Estimated by a model fitted to DFT

- ScN(100) [Fm-3m] grown on Cu2CdSnTe4(001) [I-42m]: ML-estimated r²SCAN+rVV10 work of separation per unit area 0.88 J m-2
- MnAs(10-10) [P63/mmc] grown on PdCoO2(0001) [R-3m]: ML-estimated r²SCAN+rVV10 work of separation per unit area 3.21 J m-2